Rough figures, taken from calculations and perturbed at random

zinc-blende ZnSe (No. 216), K_i diffusion, q = +1 by approximate r²SCAN → migration barrier for 3D percolation 1.3 eV
HfZrO4 (hafnium zirconate) (No. 7), Al_Zr-Sr_Hf pair, ordered alloy by approximate HSE (remark: the host may rearrange around Al_Zr–Sr_Hf(-1)) → (-/3-) level's depth below the conduction band minimum 4.13 eV
polar orthorhombic hafnium dioxide (No. 29), Al_Hf-V_O pair by approximate HSE → (2+/+) level relative to the valence band maximum 0.18 eV
α-aluminium oxide (No. 167), Cl_O-Si_Al pair by approximate HSE → binding energy of the complex (> 0 is attractive) for Cl_O• + Si_Al• -> (Cl_O-Si_Al)•• -0.25 eV
beta-gallia, Mg_Ga-Ga_i pair by approximate HSE → binding energy of the complex (> 0 is attractive) for Fermi level at the host's own trapped hole's level 0.72 eV
diamond cubic elemental silicon, Ag_Si-H_i pair by approximate HSE → (0/-) level relative to the valence band maximum 0.36 eV
bixbyite scandium(III) oxide, V_O-V_Sc pair by approximate HSE (remark: the host may rearrange around v_O–v_Sc(+2)) → binding energy of the complex (> 0 is attractive) for V_O•• + V_Sc× -> (V_O-V_Sc)•• 1.45 eV
zinc-blende GaAs (F-43m), Si on As's site next to Zn on Ga's site by approximate HSE → binding energy of the complex (> 0 is attractive) for neutral defects 0.48 eV
2H-tungsten(IV) sulfide (No. 194), Ta_W-V_S pair by approximate HSE → binding energy of the complex (> 0 is attractive) for Ta_W′ + V_S× -> (Ta_W-V_S)′ -0.14 eV
zinc-blende gallium monophosphide (No. 216), Si_Ga-H_i pair by approximate HSE → binding energy of the complex (> 0 is attractive) for neutral defects 1.77 eV
c-boron nitride, Si_B-V_B pair by approximate HSE → (-/2-) level's depth below the conduction band minimum 3.34 eV
CuAu-I ordered InGaAs2, Be_Ga-V_Ga pair, ordered alloy by approximate HSE (remark: Be_Ga–v_Ga(-1) can rearrange into a lower defect; Be_Ga–v_Ga can rearrange into a lower defect) → (-/2-) level's depth below the conduction band minimum 0.18 eV
hexagonal lanthanum(III) oxide (No. 164), Zr_i diffusion, q = +4 by approximate r²SCAN → energy barrier for migration within the (0 0 1) plane 1.13 eV
WSe2 (P63/mmc), C migration by the interstitial mechanism, bulk 2H, charge 0 by approximate HSE → energy barrier for migration within the (0 0 1) plane 1.98 eV
4H-carborundum, Ga_Si center by approximate HSE → (0/-) level's depth below the conduction band minimum 2.88 eV
wurtzite gallium mononitride (No. 186), Be_Ga-F_i pair by approximate HSE (remark: Be_Ga–F_i(+1) can rearrange into a lower defect; Be_Ga–F_i can rearrange into a lower defect) → (+/0) level's depth below the conduction band minimum 2.93 eV
monoclinic ZrO2 (P21/c), Hf on Zr's site next to Hf on Zr's site by approximate HSE → binding energy of the complex (> 0 is attractive) for neutral defects 0.16 eV
w-aluminium nitride, Ge_Al-Mg_Al pair by approximate HSE → binding energy of the complex (> 0 is attractive) for neutral defects 5.13 eV
tetragonal germanium oxide, V_O-V_O pair by approximate HSE (remark: at or just beyond a band edge in HSE06) → (0/2-) level relative to the valence band maximum 4.1 eV
diamond (carbon), Si_C-V_C pair by approximate HSE → binding energy of the complex (> 0 is attractive) for neutral defects 5.63 eV
wurtzite zinc monoxide (No. 186), N_i diffusion, q = +1, unpaired electrons: 2 by approximate r²SCAN → migration barrier for 3D percolation 2.79 eV
c-indium sesquioxide, F_O-N_O pair by approximate HSE → (4+/3+) level relative to the valence band maximum 1.15 eV